monoclinic Na2TeO2 (P2_1/c)
functional: ML-r2SCAN+U and HSE06
low-frequency dielectric constant: 8

monoclinic GaPO4 (Cc)
functional: ML-r2SCAN meta-GGA
low-frequency dielectric constant: 4.9

tetragonal CdGa2Te4 (I-4)
functional: ML-r2SCANh
low-frequency dielectric constant: 11

monoclinic Mn4FeO8 (C2/m)
functional: ML-r2SCAN+U+rVV10 and HSE06
low-frequency dielectric constant: 13

monoclinic Ba2InNbS6 (P2_1/c)
functional: ML-r2SCAN meta-GGA
low-frequency dielectric constant: 74

triclinic Mg4Si6HgSbAs11 (P1)
functional: ML-r2SCANh
low-frequency dielectric constant: 12

monoclinic Na2MgZrGeS5 (C2/c)
functional: ML-r2SCAN meta-GGA
low-frequency dielectric constant: 54

triclinic Ni2Cr2Ti2O9 (P-1)
functional: ML-r2SCAN+U and HSE06
low-frequency dielectric constant: 17

triclinic Sr3Zn7PoC8O29 (P-1)
functional: ML-r2SCAN meta-GGA
low-frequency dielectric constant: 12

In2TeS6 (C2/m)
functional: ML-r2SCAN and r2SCAN+rVV10
low-frequency dielectric constant: 25

orthorhombic SnGe2Se6 (P2_12_12_1)
functional: ML-r2SCAN meta-GGA
low-frequency dielectric constant: 9

monoclinic MgCa2F6 (C2/c)
functional: ML-r2SCAN+U+rVV10 and HSE06
low-frequency dielectric constant: 8

orthorhombic Mg3Sb2 (Pnnm)
functional: ML-r2SCAN meta-GGA
low-frequency dielectric constant: 22

triclinic KNa2V3O9 (P-1)
functional: ML-r2SCAN meta-GGA
low-frequency dielectric constant: 8

tetragonal Ca2ScO3Cl (P4/nmm)
functional: ML-r2SCAN meta-GGA
low-frequency dielectric constant: 19

trigonal Y2O2Se (P-3m1)
functional: ML-r2SCAN meta-GGA
low-frequency dielectric constant: 13